At the ML-r2SCAN+rVV10 level, the Ir(111)/YPO4(100) (zircon type) interface (remark: this method failed a lab check) shows an equilibrium wetting angle θeq of 135 degrees.